Estimated by a model fitted to DFT

When a film of ScAlN2(010) [wurtzite (10-10)] on trigonal La2O3(0001) is calculated with ML-estimated r2SCAN+rVV10, the interfacial work of separation is 1.6 J/m². When the ZrSiO4(101) (zircon structure)–Ru(0001) interface is calculated with ML-estimated r2SCAN+rVV10 (remark: this method failed a lab check: a work of adhesion's change between two substrates), the interfacial work of separation is 1.4 J/m². When a film of V2O5(001) on TbVO4(100) is calculated with ML-estimated r2SCAN+rVV10, the interfacial work of separation is 0.5 J/m². When a film of Ta5N6(0001) on Ti2AlC(0001) is calculated with ML-estimated r2SCAN+rVV10, the interfacial work of separation is 2.6 J/m². When P4/mbm Hf3Ge2(100) on F-43m BeSe(110) is calculated with ML-estimated r2SCAN+rVV10 (remark: this method failed a lab check: work of separation), the interfacial work of separation is 1.2 J/m². When a film of ZrRu(110) on KLaTe2(10-11) is calculated with ML-estimated r2SCAN+rVV10 (remark: this method failed a lab check: work of separation), the interfacial work of separation is 1.2 J/m². We ran ML-estimated r2SCAN+rVV10 on a film of BeS(111)A on PbTi3O7(001) and found that its interfacial work of separation is 1.1 J/m². We ran ML-estimated r2SCAN+rVV10 on a film of NdB6(111) on PtSe2(0001) and found that its interfacial work of separation is 0.6 J/m². We ran ML-estimated r2SCAN+rVV10 on a film of ferroelectric orthorhombic HfO2(210) on AlN(11-20) and found that its interfacial work of separation is 2.1 J/m². We ran ML-estimated r2SCAN+rVV10 on C2/c Cu6Sn5(100) on Fm-3m Ni(100) and found that its interfacial work of separation is 3.3 J/m². When a film of BaNbO3(100) on ScF3(100) is calculated with ML-estimated r2SCAN+rVV10 (remark: this method failed a lab check: work of separation), the interfacial work of separation is 0.9 J/m². When a film of BaMoO3(100) on Co2FeAl(111) is calculated with ML-estimated r2SCAN+rVV10, the interfacial work of separation is 3.2 J/m².